| compound | symmetry | theory | remark | maximum zone-center phonon frequency (no LO-TO splitting) [cm^-1] |
|---|---|---|---|---|
| LaNbO6Te | P-1 | ML-r²SCAN | without LO-TO splitting | 855 |
| AsIrTi | F-43m | ML-r²SCAN | without LO-TO splitting | 256 |
| Mn3NiS8Sn2 | R3m | ML-r²SCAN | without LO-TO splitting | 343 |
| Cr4MnO18Ti5 | P-1 | ML-r2SCAN+U | without LO-TO splitting | 771 |